According to ML-r2SCAN, SnCo2La6 (C2/m, monoclinic) has an RMS Fermi velocity of 3.1 ×10⁵ m/s. According to ML-r2SCAN, Pd3SiCu4 (P4/mmm) has an RMS Fermi velocity of 7.0 ×10⁵ m/s. At the ML-r2SCAN level, Pt2Ni9Fe3NbBa5 (R-3, rhombohedral) shows an RMS Fermi velocity of 1.8 ×10⁵ m/s. At the ML-r2SCAN level, Y3PtAgPdIn3 (Cmcm) shows an RMS Fermi velocity of 4.8 ×10⁵ m/s.